a-Al0.62Nb0.38O1.88 / ML-r²SCAN+rVV10 (remark: a learned potential made the glass) / mass per unit volume 3.9 g cm⁻³
a-Mg0.27Zn0.25Sn0.24Ga0.24O1.36 / ML-r²SCAN+rVV10 (remark: a learned potential made the glass) / mass per unit volume 5.3 g cm⁻³
amorphous Ni47Hf48B5 / ML-DFT-r2SCAN (remark: a learned potential made the glass) / mass per unit volume 12.3 g cm⁻³
a-Sb0.64Se0.36 / ML-r²SCAN+rVV10 (remark: a learned potential made the glass) / mass per unit volume 5.7 g cm⁻³
amorphous zirconium phosphorus oxynitride (P/(Zr+P) = 0.48, N/(N+O) = 0.12) / ML-r²SCAN+rVV10 (remark: a learned potential made the glass) / mass per unit volume 4.0 g cm⁻³
a-Ge0.82Si0.18O2 / ML-r²SCAN+rVV10 (remark: a learned potential made the glass) / mass per unit volume 3.4 g cm⁻³
a-Zr0.66Al0.25Te0.09O1.88 / ML-r²SCAN+rVV10 (remark: a learned potential made the glass) / mass per unit volume 5.1 g cm⁻³
amorphous Fe0.62Ta0.15B0.23 alloy / ML-DFT-r2SCAN (remark: a learned potential made the glass) / mass per unit volume 9.6 g cm⁻³